AlAgTe in C2/m by ML-r2SCAN+rVV10 (remark: probably metallic, and in good metals electrons carry most of the heat) => κL,min 0.402 W/mK
Al2BeSiO6 in Pnma by ML-r2SCAN meta-GGA => κL,min 3.07 W/mK
pyrochlore thulium titanate by ML-r2SCAN+U => κL,min 1.67 W/mK
MoBi2O5 in C2/c by ML-r2SCAN meta-GGA => κL,min 0.788 W/mK
SnP2O6 (tin(II) metaphosphate) in R-3 by ML-r2SCAN+U => κL,min 0.87 W/mK
Zn3GaSe in Pm-3m by ML-r2SCAN meta-GGA (remark: probably metallic, and in good metals electrons carry most of the heat) => κL,min 0.572 W/mK
Al3CuTaHf in R3m by ML-r2SCAN meta-GGA (remark: probably metallic, and in good metals electrons carry most of the heat) => κL,min 1.16 W/mK
NiNa2Ge4O10 in P-3c1 by ML-r2SCAN+U => κL,min 1.46 W/mK
Nb4NiGa in P4/mcc by ML-r2SCAN meta-GGA (remark: probably metallic, and in good metals electrons carry most of the heat) => κL,min 1.15 W/mK
SrCaNdAg3S5 in R-3 by ML-r2SCAN meta-GGA => κL,min 0.621 W/mK
NiTaSi in P63/mmc by ML-r2SCAN meta-GGA (remark: probably metallic, and in good metals electrons carry most of the heat) => κL,min 1.24 W/mK
InPt2Ba6 in C2/m by ML-r2SCAN meta-GGA (remark: probably metallic, and in good metals electrons carry most of the heat) => κL,min 0.204 W/mK